Estimated by a model fitted to DFT

polar orthorhombic hafnium(IV) oxide in Pca21, #29, pair made of a substitutional Fe impurity at the Hf site and a substitutional W impurity at the Hf site by surrogate DFT-HSE06 (remark: shallow levels aren't counted) => charge-state transition level (0/-1) referenced to the VBM 3.4 eV